ML estimates for real and hypothetical materials:

gallium sesquisulfide (Ga2S3) [Imma] by ML-DFT (r2SCAN) -> bulk modulus K 48.2 GPa
LaSc5W4 [P4/mmm] by ML-DFT (r2SCAN) -> bulk modulus K 89 GPa
Ho2Ni2Cd3 [Cmmm] by ML-DFT (r2SCAN) -> bulk modulus K 75 GPa
Ba2Dy2Fe14As11 [P21/m] by ML-DFT (r2SCAN) -> bulk modulus K 76 GPa
vanadium dioxide fluoride (VO2F) [P212121] by ML-r²SCAN+rVV10 -> bulk modulus K 38.3 GPa
SrCoTi2O6 [Pmn21] by ML-r²SCAN+U -> bulk modulus K 185 GPa
KRb2Ti3V3O12 [P4/nmm] by ML-DFT (r2SCAN) -> bulk modulus K 99 GPa
Ba3Hf2Bi2Te6S4 [Pnma] by ML-DFT (r2SCAN) -> bulk modulus K 35.0 GPa
Y21InC14Sb13N [R3] by ML-DFT (r2SCAN) -> bulk modulus K 75 GPa
Ba9Zr14Sc2Al6 [C2/m] by ML-DFT (r2SCAN) -> bulk modulus K 32.3 GPa
BaYTiSn9 [P4/mmm] by ML-DFT (r2SCAN) -> bulk modulus K 55 GPa
Sr3Mn2PbO9 [P-3m1] by ML-r²SCAN+U -> bulk modulus K 162 GPa